crystal	space group	functional	intrinsic resistivity at 300 K [uOhm cm]
NiIrPd3Pt3	P1	ML-r²SCAN	25